Learned estimates of DFT results for known or invented materials

Within ML-r²SCAN, V3GeIrRuRh3 in P-62m, no. 189 is found to have an unscreened Drude plasma energy of 2.78 eV.
Ti2Sb4Si5 in Ibam, no. 72 was studied in ML-r²SCAN, where its unscreened Drude plasma energy equals 2.68 eV.
Sr2CrSn2SbIr4 in Immm, no. 71 was studied in ML-r²SCAN, where its unscreened Drude plasma energy equals 2.73 eV.
Within ML-r²SCAN, CaTa2Ru3 in P4/mmm, no. 123 is found to have an unscreened Drude plasma energy of 2.60 eV.
La3Ir8Ge in R3m, no. 160 was studied in ML-r²SCAN, where its unscreened Drude plasma energy equals 2.46 eV.
Within ML-r2SCAN+rVV10, La3SeS2 in P-3m1, no. 164 is found to have an unscreened Drude plasma energy of 4.97 eV.
Bi3Se4 in C2/m, no. 12 was studied in ML-r2SCAN+rVV10, where its unscreened Drude plasma energy equals 2.74 eV.
LaCu6Zn2 in Pa-3, no. 205 was studied in ML-r²SCAN, where its unscreened Drude plasma energy equals 3.44 eV.
Zr6Co7Al17 in Fm-3m, no. 225 was studied in ML-r²SCAN, where its unscreened Drude plasma energy equals 1.97 eV.
Zn3Sn2Bi in P21/m was studied in ML-r²SCAN, where its unscreened Drude plasma energy equals 6.05 eV.
CoIr4 in P3121, no. 152 was studied in ML-r²SCAN, where its unscreened Drude plasma energy equals 3.91 eV.
CaZrMg2Au4 in R-3m, no. 166 was studied in ML-r²SCAN, where its unscreened Drude plasma energy equals 5.06 eV.
Within ML-r²SCAN, Sr3Ni12MoP10 in R3 is found to have an unscreened Drude plasma energy of 2.08 eV.
Within ML-r²SCAN, AuCu2Ga3 in Pmc21 is found to have an unscreened Drude plasma energy of 6.36 eV.
Within ML-r²SCAN, Mg16InCuPt in C2, no. 5 is found to have an unscreened Drude plasma energy of 5.01 eV.
Ag8Al3 in C2/m, no. 12 was studied in ML-r²SCAN, where its unscreened Drude plasma energy equals 7.77 eV.
ordered Ba2Mg0.5Zn0.5AgN in Pm, no. 6 was studied in ML-r²SCAN, where its unscreened Drude plasma energy equals 2.25 eV.
Within ML-r²SCAN, Mo3NiB3 in Cmcm, no. 63 is found to have an unscreened Drude plasma energy of 3.88 eV.
Within ML-r²SCAN, NdNi2In2 in P4/nmm, no. 129 is found to have an unscreened Drude plasma energy of 4.34 eV.
Within ML-r²SCAN, Ba2Au3Ga4Pt in R3m, no. 160 is found to have an unscreened Drude plasma energy of 4.30 eV.
Zr6PtAl2 in P-62m was studied in ML-r²SCAN, where its unscreened Drude plasma energy equals 3.80 eV.
Cu2AgGa8 in C2/m, no. 12 was studied in ML-r²SCAN, where its unscreened Drude plasma energy equals 6.52 eV.
Within ML-r²SCAN, Ni9AlAs2 in P4/mmm, no. 123 is found to have an unscreened Drude plasma energy of 2.41 eV.
Hf4C3 in R-3m, no. 166 was studied in ML-r²SCAN, where its unscreened Drude plasma energy equals 3.21 eV.